Values estimated by a neural network for real and hypothetical materials.

crystal, space group, method, density of states at the Fermi level [per eV per atom]
BaCaCuGeSi2, No. 69, ML-r²SCAN, 0.15
Pt5Rh6Ge, No. 71, ML-r²SCAN, 1.3
BaCa2Ru4Si4, No. 162, ML-r²SCAN, 0.50
Y2Zn2Pt5Al, No. 127, ML-r²SCAN, 0.36